Compound	Method	Interface energy [J/m²]
CoAl in contact with Si (111), with Al segregated at the interface	ML-DFT-r2SCAN	0.57